Surrogate-model predictions

According to ML-HSE06 hybrid DFT, Y on Ti's site next to interstitial Cr in rutile TiO2 in P42/mnm has a binding energy Eb for Y_{Ti}[−1] + Cr_{i}[0] -> (Y_{Ti}–Cr_{i})[−1] (isolated defects minus complex) of 0.17 eV.
At the ML-estimated HSE06 hybrid DFT level, an arsenic-for-magnesium substitution next to an oxygen vacancy (As_{Mg}–V_{O}) in rock-salt magnesium monoxide shows a binding energy Eb for Fermi level in the middle of the gap (isolated defects minus complex) of 0.9 eV.
At the ML-predicted HSE06 hybrid DFT level, a potassium-for-indium substitution next to an yttrium-for-indium substitution (K_{In}–Y_{In}) in bixbyite indium sesquioxide in Ia-3 shows a binding energy Eb for K_{In}[−2] + Y_{In}[0] -> (K_{In}–Y_{In})[−2] (isolated defects minus complex) of -0.01 eV.
According to surrogate HSE06 hybrid DFT, a magnesium-for-gallium substitution next to copper in an interstitial position (Mg_{Ga}–Cu_{i}) in wurtzite gallium mononitride in P6_3mc has a binding energy Eb for Fermi level at the conduction band minimum (isolated defects minus complex) of 0.78 eV.
At the surrogate HSE06 hybrid DFT level, an arsenic-for-oxygen substitution next to sodium in an interstitial position (As_{O}–Na_{i}) in α-aluminium oxide in R-3c shows a binding energy Eb for As_{O}[+1] + Na_{i}[+1] -> (As_{O}–Na_{i})[+2] (isolated defects minus complex) of 0.03 eV.
According to ML-HSE06 hybrid DFT, a zinc vacancy next to cobalt in an interstitial position (V_{Zn}–Co_{i}) in zincite (zinc monoxide) has a binding energy Eb for Fermi level at the conduction band minimum (isolated defects minus complex) of 2.54 eV.
At the ML-HSE06 hybrid DFT level, a lithium-for-zirconium substitution next to a strontium-for-hafnium substitution (Li_{Zr}–Sr_{Hf}) in hafnium zirconate in Pc (an ordered alloy) shows a binding energy Eb for Fermi level at the conduction band minimum (isolated defects minus complex) of -0.64 eV.
At the estimated HSE06 hybrid DFT level, a magnesium-for-cadmium substitution next to a silicon-for-tellurium substitution (Mg_{Cd}–Si_{Te}) in zinc-blende cadmium(II) telluride in F-43m shows a binding energy Eb for Mg_{Cd}[0] + Si_{Te}[−2] -> (Mg_{Cd}–Si_{Te})[−2] (isolated defects minus complex) of 0.05 eV.